Machine-learning estimates, not calculations

We ran ML-estimated r2SCAN+rVV10 on Mn2Au (110) on top of TiSb2 (112) and found that its ideal work of separation is 2.02 J m-2.

When Sc5Ge3 (0001) on top of ZnSe (100) is calculated with ML-estimated r2SCAN+rVV10 (remark: this method failed a lab check: work of separation), the ideal work of separation is 2.04 J m-2.

When GaAs (110) on top of CsCl (110) is calculated with ML-estimated r2SCAN+rVV10, the ideal work of separation is 0.28 J m-2.

We ran ML-estimated r2SCAN+rVV10 on ZrTe (10-10) on top of CuAl (001) and found that its ideal work of separation is 1.13 J m-2.

When VSi-terminated V3Si (001) with a Ce (001) overlayer is calculated with ML-estimated r2SCAN+rVV10 (remark: this method has passed no lab check, and failed one on pairs that react), the ideal work of separation is 3.07 J m-2.

When Ta3N5 (011) with a Ba (110) overlayer is calculated with ML-estimated r2SCAN+rVV10 (remark: this method failed its lab check), the ideal work of separation is 1.97 J m-2.

We ran ML-estimated r2SCAN+rVV10 on Ti3AlN (110) on top of NaCl (100) (remark: this method failed a lab check: work of separation) and found that its ideal work of separation is 0.96 J m-2.

We ran ML-estimated r2SCAN+rVV10 on NiSi2 (111) on top of YCuS2 (001) (remark: this method failed a lab check: work of separation) and found that its ideal work of separation is 0.73 J m-2.

We ran ML-estimated r2SCAN+rVV10 on GaP (110) on top of bixbyite-type Pr2O3 (110) and found that its ideal work of separation is 1.53 J m-2.

We ran ML-estimated r2SCAN+rVV10 on Pm-3m ScPt(110) on Fm-3m Cs2GeF6(110) (remark: this method failed a lab check: work of separation) and found that its ideal work of separation is 0.78 J m-2.

We ran ML-estimated r2SCAN+rVV10 on Im-3m Ta(100) on I41/amd ScVO4(101) (remark: this method failed a lab check: work of separation) and found that its ideal work of separation is 2.42 J m-2.

When GaSb (100) on top of ScNiSb (100) is calculated with ML-estimated r2SCAN+rVV10, the ideal work of separation is 2.29 J m-2.

We ran ML-estimated r2SCAN+rVV10 on I4/m Ta4N5(100) on P42/mnm CoGa3(001) and found that its ideal work of separation is 2.48 J m-2.

We ran ML-estimated r2SCAN+rVV10 on LuPd (100) on top of Mo3Te4 (01-12) and found that its ideal work of separation is 1.84 J m-2.

When Fm-3m LuS(100) on Cmc21 Bi2SiO5(100) is calculated with ML-estimated r2SCAN+rVV10 (remark: this method failed a lab check: work of separation), the ideal work of separation is 2.86 J m-2.

When Cu6Sn5 (110) on top of ScN (100) is calculated with ML-estimated r2SCAN+rVV10 (remark: this method failed a lab check: work of separation), the ideal work of separation is 1.44 J m-2.

When YB12 (111) on top of Nb2GaC (0001) is calculated with ML-estimated r2SCAN+rVV10, the ideal work of separation is 7.99 J m-2.

We ran ML-estimated r2SCAN+rVV10 on Sr2TiO4 (001) with a RuAl (110) overlayer (remark: this method failed a lab check: a work of adhesion's change between two substrates) and found that its ideal work of separation is 0.98 J m-2.

When MgCu2 (100) on top of Cr (100) is calculated with ML-estimated r2SCAN+rVV10, the ideal work of separation is 3.15 J m-2.

When Ni3Se2 (10-11) on top of SnO (001) is calculated with ML-estimated r2SCAN+rVV10 (remark: this method failed a lab check: work of separation), the ideal work of separation is 0.57 J m-2.

When GaAs (100) on top of orthorhombic SrZrO3 (001) is calculated with ML-estimated r2SCAN+rVV10, the ideal work of separation is 1.02 J m-2.

We ran ML-estimated r2SCAN+rVV10 on P63/mcm Ta5N6(0001) on Pm-3m YbIn(111) and found that its ideal work of separation is 2.8 J m-2.

We ran ML-estimated r2SCAN+rVV10 on CoAl (110) on top of Ni (110) and found that its ideal work of separation is 4.18 J m-2.

When Pnma GdScO3(100) on I41/a SrZnF4(112) is calculated with ML-estimated r2SCAN+rVV10, the ideal work of separation is 1.63 J m-2.

When TbMg (110) on top of GdGaO3 (001) is calculated with ML-estimated r2SCAN+rVV10 (remark: this method failed a lab check: work of separation), the ideal work of separation is 2.04 J m-2.

We ran ML-estimated r2SCAN+rVV10 on Al (111) on top of BaMoO3 (111) and found that its ideal work of separation is 2.39 J m-2.

We ran ML-estimated r2SCAN+rVV10 on LaSeF (10-10) on top of MgGeP2 (001) and found that its ideal work of separation is 0.86 J m-2.

When SrZn2P2 (0001) on top of MnPS3 (001) is calculated with ML-estimated r2SCAN+rVV10, the ideal work of separation is 0.34 J m-2.

When R-3m Bi2Te2S(0001) on C2/m Lu2Si2O7(010) is calculated with ML-estimated r2SCAN+rVV10, the ideal work of separation is 0.43 J m-2.

We ran ML-estimated r2SCAN+rVV10 on I4/mmm NbGa3(001) on Fm-3m LiF(100) (remark: this method failed a lab check: work of separation) and found that its ideal work of separation is 0.75 J m-2.

We ran ML-estimated r2SCAN+rVV10 on cubic TaN (100) on top of MgO2H2 (0001) (remark: this method failed a lab check: work of separation) and found that its ideal work of separation is 0.51 J m-2.

We ran ML-estimated r2SCAN+rVV10 on SnO2 (110) with a Pb (111) overlayer (remark: this method failed a lab check: a work of adhesion's change between two substrates) and found that its ideal work of separation is 0.97 J m-2.